Approximate values from a learned model for real and hypothetical materials (not first-principles results):

P42/nmc HgI2(001) on Pnnm FeSe2(010) by ML-r2SCAN+rVV10 with HSE06 band edges → Ev(film) - Ev(substrate) -0.90 eV
lithium fluoride (100)/silver indium selenide (110) by ML-r2SCAN+rVV10 with HSE06 band edges → Ev(film) - Ev(substrate) -4.45 eV